Machine-learning estimates, not calculations

formula  theory  remark  work of interfacial separation [J m⁻²]
tetragonal Nb5Ge3(110) on an orthorhombic BaPbO3(001) substrate  ML-estimated r2SCAN+rVV10  this method failed a lab check: work of separation  4.6
hexagonal MoC(11-20) on a face-centered cubic Ni(110) substrate  ML-estimated r2SCAN+rVV10  -  3.8
bcc Nb(110) on an orthorhombic Cu3Sn(100) substrate  ML-estimated r2SCAN+rVV10  -  3.4
I41/amd Sn(110) on P6/mmm NdGa2(10-11)  ML-estimated r2SCAN+rVV10  -  1.6
Pm-3m ScAl3(110) on I4/mmm Sr2TiO4(001)  ML-estimated r2SCAN+rVV10  this method failed a lab check: work of separation  1.8
C2/m CoGe(100) on P-421m AgYTe2(001)  ML-estimated r2SCAN+rVV10  this method failed a lab check: work of separation  1
zinc-blende BeTe(111)B on a trigonal CaMg2Bi2(0001) substrate  ML-estimated r2SCAN+rVV10  -  0.9
hexagonal Cd(10-11) on a monoclinic Ni5Ge3(110) substrate  ML-estimated r2SCAN+rVV10  -  2.2